(1 0 1) GdV3O9 surface [P2_1/m, monoclinic]
functional: ML-DFT-r2SCAN
ionisation energy: 7.82 eV

MgBiF5 [C2/c], (010) surface
functional: ML-r2SCAN+rVV10
ionisation energy: 8.18 eV

(1 0 0) Mg3Al2Sn3O12 surface [Pc, monoclinic]
functional: ML-DFT-r2SCAN
ionisation energy: 6.30 eV

(1 0 0) Cs2KNa3Ca2Si4Ge4 surface [P-1, triclinic]
functional: ML-DFT-r2SCAN
ionisation energy: 2.12 eV

(1 0 -2) C11H11ClN2O surface [P2_1, monoclinic]
functional: ML-r2SCAN+rVV10
ionisation energy: 5.41 eV

(1 0 0) BaGaAlS4 surface [P4/nbm, tetragonal]
functional: ML-r2SCAN+rVV10
ionisation energy: 6.51 eV

V2O3 [Pbcn], (100) surface
functional: ML-r2SCAN+U+rVV10
ionisation energy: 4.29 eV

RbS2 [P21/c], (11-1) surface
functional: ML-DFT-r2SCAN
ionisation energy: 4.07 eV

(10-14) KPrS2 surface [R-3m, rhombohedral]
functional: ML-r2SCAN+rVV10
remark: 4f levels left out
ionisation energy: 4.98 eV

(0 1 0) NaBe4P3 surface [Cmcm, orthorhombic]
functional: ML-DFT-r2SCAN
ionisation energy: 3.72 eV

Li2MgThS4 [I-42m], (001) surface
functional: ML-DFT-r2SCAN
ionisation energy: 5.36 eV

MgCdS2 [R-3m], (10-14) surface
functional: ML-r2SCAN+rVV10
ionisation energy: 5.52 eV

BaSrO2 [R-3m], (10-14) surface
functional: ML-DFT-r2SCAN
ionisation energy: 3.43 eV

(0 0 1) BaCoS2 surface [P-1, triclinic]
functional: ML-r2SCAN+rVV10
ionisation energy: 3.68 eV

(10-11) Lu6TeO12 surface [R-3, rhombohedral]
functional: ML-DFT-r2SCAN
ionisation energy: 5.80 eV

(1 0 1) AgCuIn2Te4 surface [I-4, tetragonal]
functional: ML-r2SCAN+rVV10
ionisation energy: 5.07 eV

(1 0 1) BaCdS2 surface [Pnma, orthorhombic]
functional: ML-r2SCAN+rVV10
ionisation energy: 4.81 eV

SnOFH [C2/m], (100) surface
functional: ML-r2SCAN+rVV10
ionisation energy: 5.51 eV

calcium sulphide (CaS) [Fm-3m, cubic], (1 0 0) surface plane
functional: ML-DFT-r2SCAN
ionisation energy: 5.07 eV

(10-10) Y3AgSnSe7 surface [P6_3, hexagonal]
functional: ML-DFT-r2SCAN
ionisation energy: 5.75 eV

(0 1 1) NbIBr3 surface [Immm, orthorhombic]
functional: ML-r2SCAN+rVV10
ionisation energy: 6.35 eV

(1 1 2) MgZnNI surface [I-4m2, tetragonal]
functional: ML-DFT-r2SCAN
ionisation energy: 5.18 eV

germanium oxide (GeO2) [I4/mmm, tetragonal], (1 1 0) surface plane
functional: ML-DFT-r2SCAN
ionisation energy: 8.01 eV

(1 3 0) Li3AgSe2 surface [Ibam, orthorhombic]
functional: ML-DFT-r2SCAN
ionisation energy: 4.76 eV

CoSbO3 [Pnma], (010) surface
functional: ML-DFT-r2SCAN
ionisation energy: 5.10 eV

(0 1 2) ordered W0.5Mo0.5Te2 surface [Pmmn, orthorhombic]
functional: ML-r2SCAN+rVV10
ionisation energy: 4.86 eV

Na3LiGa6Te2AsP3 [P21], (121) surface
functional: ML-DFT-r2SCAN
ionisation energy: 4.44 eV

(0 1 0) Ca2AlAsO6 surface [P2_1/c, monoclinic]
functional: ML-DFT-r2SCAN
ionisation energy: 6.69 eV

(1 -1 0) RbLi2Sb surface [P1, triclinic]
functional: ML-r2SCAN+rVV10
ionisation energy: 2.83 eV

Cs6Ga6Sb2C4O21 [P-1], (010) surface
functional: ML-DFT-r2SCAN
ionisation energy: 4.40 eV

(0001) NaCaTa2O4F surface [P-6c2, hexagonal]
functional: ML-DFT-r2SCAN
ionisation energy: 2.18 eV

(1 1 0) Al2SnSe5 surface [Cmcm, orthorhombic]
functional: ML-DFT-r2SCAN
ionisation energy: 5.94 eV